Surrogate-model predictions

ML-predicted HSE06 predicts that the Be_B-Cl_N complex in bulk hexagonal BN (remark: shallow levels aren't counted) has a +1/0 thermodynamic level (from VBM) of 4.76 eV.

surrogate HSE06 gives C on the Al sublattice in the first coordination shell of the Nb-on-Al substitution in rhombohedral LaAlO3 (remark: shallow levels aren't counted) a ε(0/-1) referenced to the valence band edge of 4.5 eV.